ML-DFT (r2SCAN) gives a ZrOs2 contact on CdS(10-10) an interface energy of 0.17 J/m².
ML-DFT (r2SCAN) predicts that a Rh2P contact on GaN(10-10) has an interface energy of 1.82 J/m².
ML-DFT (r2SCAN) gives Gd3Si5 on 3C-SiC(001) an interface energy of 1.88 J/m².
ML-DFT (r2SCAN) predicts that a ZrGe2 contact on ZnTe(110) has an interface energy of 0.62 J/m².